orthorhombic Cs₂Ni₃Se₄ in Fddd
functional: ML-r²SCAN shifted to the HSE06 gap
zero-frequency electronic refractive index: 2.53

orthorhombic SrLa₄Al₄TiO₁₅ in Cmmm
functional: ML-r²SCAN shifted to the HSE06 gap
zero-frequency electronic refractive index: 2.05

NaNbCl6 in P21/c
functional: ML-r²SCAN+rVV10 shifted to the HSE06 gap
zero-frequency electronic refractive index: 2.03

orthorhombic BaAl₂Ga₂S₇ in Pmn2₁
functional: ML-r²SCAN+rVV10 shifted to the HSE06 gap
zero-frequency electronic refractive index: 2.20

monoclinic Co₂FeF₈ in C2/m
functional: ML-r²SCAN+U+rVV10 shifted to the HSE06 gap
zero-frequency electronic refractive index: 1.74

triclinic BSn₂V₃(SbO₄)₆ in P1
functional: ML-r²SCAN+U shifted to the HSE06 gap
zero-frequency electronic refractive index: 2.11

triclinic CaPt₆PbO₁₂ in P1
functional: ML-r²SCAN shifted to the HSE06 gap
zero-frequency electronic refractive index: 3.15

monoclinic Bi₄Cu₃MoO₁₂ in P2₁/m
functional: ML-r²SCAN shifted to the HSE06 gap
zero-frequency electronic refractive index: 2.33

monoclinic PbCu(TeO₄)(OH)₂ in P2₁/m
functional: ML-r²SCAN+rVV10 shifted to the HSE06 gap
zero-frequency electronic refractive index: 1.94

BaLaCuS3 in Cmcm
functional: ML-r²SCAN shifted to the HSE06 gap
zero-frequency electronic refractive index: 2.39

orthorhombic BaCaMnTe₃ in Cmcm
functional: ML-r²SCAN+rVV10 shifted to the HSE06 gap
zero-frequency electronic refractive index: 2.53

BeZnSe2 in P1
functional: ML-r²SCAN shifted to the HSE06 gap
zero-frequency electronic refractive index: 2.43